Surrogate-model predictions

Formula, Symmetry, Case, Theory, Remark, Ε(+4/+2) above the valence band maximum [eV]
α-quartz SiO2, P3221, V_O-Be_i pair, ML-HSE06, shallow levels aren't counted, 1